- amorphous Ge11Ga7S82: ML-r2SCAN+rVV10 (remark: a learned potential made the glass) formation energy -0.14 eV/atom
- 60Al2O3·34B2O3·6La2O3 glass: ML-r2SCAN+rVV10 (remark: a learned potential made the glass) formation energy -3.04 eV/atom
- 54HfO2·23.4La2O3·22.6Al2O3 glass: ML-r2SCAN+rVV10 (remark: a learned potential made the glass) formation energy -3.62 eV/atom
- Ge51Sb18Se31 glass: ML-r2SCAN+rVV10 (remark: a learned potential made the glass) formation energy 0.00 eV/atom
- Sn9As13Te78 glass: ML-r2SCAN+rVV10 (remark: a learned potential made the glass) formation energy 0.08 eV/atom
- Si9C91 glass (mass density 3.299 g cm⁻³): ML-r2SCAN+rVV10 (remark: a learned potential made the glass) formation energy 0.57 eV/atom
- amorphous Mo83P17: ML-r2SCAN (remark: a learned potential made the glass) formation energy 0.03 eV/atom
- Si35B30C35 glass (mass density 2.818 g cm⁻³): ML-r2SCAN+rVV10 (remark: a learned potential made the glass) formation energy 0.21 eV/atom